All results below come from a machine-learned surrogate that estimates what the named method would give; none is a calculation or measurement. Some random noise has been added.

Going by surrogate DFT-HSE06, the association energy for neutral defects (> 0 is attractive) for a Si vacancy adjacent to the Pt interstitial (V$_{\mathrm{Si}}$–Pt$_{\mathrm{i}}$) in zinc-blende Si$_{0.5}$Ge$_{0.5}$ (ordered arrangement of the alloy atoms) should be 3.6 eV.
Question: For a La–vacancy defect pair (La_{Zr}–Va_{O}) in zircon-type ZrSiO4, what is the binding energy Eb for neutral defects (positive = bound) in surrogate DFT-HSE06? Answer: 4.76 eV.
Surrogate DFT-HSE06 | interstitial H next to interstitial H in Si2N2O (Cmc21) | complex binding energy (positive = bound) for neutral defects | 2.2 eV
The surrogate DFT-r2SCAN functional places the segregation energy (negative when the best interface site is more stable than a site inside the semiconductor) for hafnium at an interstitial site where Er₂Pt meets SiGe(110) (remark: an idealized interface) at about -2.2 eV.
Checked the surrogate DFT-r2SCAN dopant segregation energy (best interface site relative to the semiconductor interior, negative if the interface is preferred) for beryllium at a site normally held by Si at the Si(001) face beneath a layer of amorphous Ta₀.₇La₀.₃O₂.₂ (remark: an idealized interface; a learned potential made the glass) and got -1.41 eV.
Q: What is the surrogate DFT-HSE06 binding energy E_b (neutral defects, energy cost of separating the pair) for a vacancy of N next to interstitial Mn in wurtzite GaN (P63mc)? A: about 2.7 eV.
Note on the Y_Si-V_Si complex in zinc-blende SiGe (an ordered alloy): E_bind (energy cost of separating the pair) for neutral pair from neutral constituents with surrogate DFT-HSE06 is 2.9 eV.
For the binding energy of the complex for neutral defects (energy released on pairing) for B on Si's site next to Co on Si's site in zinc-blende SiGe (F-43m, an ordered alloy), the surrogate DFT-HSE06 value is 0.7 eV.
For nickel at an interstitial site at the TiCu/Ge(001) interface (remark: an idealized interface), we find the surrogate DFT-r2SCAN bulk-to-interface segregation energy to be -2.6 eV.
Entry for Ba on Ge's site next to Cu on Si's site in zinc-blende SiGe (F-43m, an ordered alloy): surrogate DFT-HSE06 pairing energy (neutral pair from neutral constituents, positive = bound) = about 2.01 eV.
Surrogate DFT-HSE06 binding energy E_b for neutral defects (positive = bound) for the Sb_Ge-Y_Si associate in zinc-blende Si0.5Ge0.5 (ordered alloy phase): 2.0 eV.
In surrogate DFT-r2SCAN, the best-site segregation energy (interface minus semiconductor interior) associated with hydrogen at an interstitial site at the interface that SiGe(001) forms with Pb (remark: an idealized interface) is -0.9 eV.
This section concerns substitutional nitrogen on the S site adjacent to an added palladium atom on top of the layer in 1L-WS₂ (remark: all defects neutral), whose pairwise binding energy in surrogate DFT-HSE06 is 2.5 eV.
Here the relaxed adhesion energy (work per area to split the interface, minimized over which surface keeps the impurity) for Ag(111) on Ti₂N(101) (anti-rutile structure) with chlorine at a coverage of 3/4 ML trapped beneath the film (remark: this method has passed no lab check, and failed one on pairs that react) is given by surrogate r²SCAN+rVV10 as 0.6 J/m².
